Estimated by a model fitted to DFT

2H-WSe₂, lithium–silicon defect pair (Liᵢ–Si_W) by ML-HSE06 (remark: shallow levels aren't counted) => Ec − ε(-1/0) 1.17 eV
anatase (TiO₂), nickel–gallium defect pair (Niᵢ–Ga_Ti) by ML-estimated HSE06 (remark: shallow levels aren't counted) => Ec − ε(0/+1) 1.14 eV
sinoite (Si₂N₂O), vacancy–arsenic defect pair (v_N–As_Si) by ML-HSE06 (remark: shallow levels aren't counted) => Ec − ε(0/+1) 4.63 eV
3C-SiC in F-43m, nitrogen–copper defect pair (Nᵢ–Cuᵢ) by surrogate HSE06 (remark: shallow levels aren't counted) => Ec − ε(0/+1) 1.32 eV
cubic In₂O₃, carbon–beryllium defect pair (C_In–Be_In) by ML-predicted HSE06 (remark: shallow levels aren't counted) => Ec − ε(+1/+2) 1.72 eV
GaN, nickel–indium defect pair (Ni_Ga–In_Ga) by ML-HSE06 (remark: shallow levels aren't counted) => Ec − ε(-1/0) 2.23 eV
β-Si3N4 in P63/m, interstitial Be next to interstitial H by ML-estimated HSE06 (remark: shallow levels aren't counted) => Ec − ε(-1/+1) 1.3 eV
ZnO, tin–sulfur defect pair (Sn_Zn–S_O) by ML-HSE06 (remark: shallow levels aren't counted) => Ec − ε(0/+1) 0.07 eV
AlN, nickel–tellurium defect pair (Niᵢ–Te_N) by estimated HSE06 (remark: shallow levels aren't counted) => Ec − ε(+2/+3) 4.94 eV
monoclinic HfO2 in P21/c, Hf on O's site next to a vacancy of O by surrogate HSE06 (remark: shallow levels aren't counted) => Ec − ε(-3/-2) 0.08 eV
InGaZnO4 in P2/m, Mn on In's site next to interstitial Fe, an ordered alloy by ML-predicted HSE06 (remark: shallow levels aren't counted) => Ec − ε(0/+1) 0.04 eV
corundum (Al₂O₃), manganese–fluorine defect pair (Mnᵢ–F_O) by estimated HSE06 (remark: shallow levels aren't counted) => Ec − ε(+3/+4) 6.8 eV
ZnTe, hydrogen–titanium defect pair (Hᵢ–Ti_Zn) by estimated HSE06 (remark: shallow levels aren't counted) => Ec − ε(+1/+2) 2.05 eV
cubic Y2O3 in Ia-3, In on Y's site next to N on O's site by surrogate HSE06 (remark: shallow levels aren't counted) => Ec − ε(+3/+4) 4.53 eV
Ge, bismuth–silver defect pair (Bi_Ge–Ag_Ge) by estimated HSE06 (remark: shallow levels aren't counted) => Ec − ε(-1/0) 0.46 eV
HfZrO4 in Pc, B on Zr's site next to C on O's site, an ordered alloy by ML-estimated HSE06 (remark: shallow levels aren't counted) => Ec − ε(+3/+5) 3.14 eV
2H-MoS2 in P63/mmc, Sc on Mo's site next to interstitial H by ML-HSE06 (remark: shallow levels aren't counted) => Ec − ε(-1/0) 1.27 eV
Si, silicon–copper defect pair (Siᵢ–Cuᵢ) by ML-estimated HSE06 (remark: shallow levels aren't counted) => Ec − ε(-1/0) 0.19 eV
α-quartz SiO₂ in P3₂21, vacancy–silver defect pair (v_O–Ag_Si) by surrogate HSE06 (remark: shallow levels aren't counted) => Ec − ε(-3/-2) 1.9 eV
MgO in Fm-3m, Cd on Mg's site next to interstitial Cl by ML-HSE06 (remark: shallow levels aren't counted) => Ec − ε(0/+1) 3.41 eV
zinc-blende ZnSe in F-43m, vacancy of Zn next to interstitial C by ML-estimated HSE06 (remark: shallow levels aren't counted) => Ec − ε(0/+2) 2.12 eV
rhombohedral LaAlO3 in R-3c, Si on Al's site next to interstitial vanadium (V, which isn't a vacancy) by ML-estimated HSE06 (remark: shallow levels aren't counted) => Ec − ε(0/+1) 0.52 eV
rutile GeO₂ in P4₂/mnm, tungsten–carbon defect pair (W_Ge–C_O) by ML-estimated HSE06 (remark: shallow levels aren't counted) => Ec − ε(+1/+2) 2.56 eV